# Estimates from a network trained on simulations for possibly hypothetical materials (not calculations)

bilayer Nb2FePo6 was studied in ML-r2SCAN+rVV10 (remark: this method failed a lab check), where its work of separation equals 0.35 J/m². Within ML-DFT (r2SCAN), the Hf2Ni/InP(001) interface is found to have an interface energy of -0.6 J/m².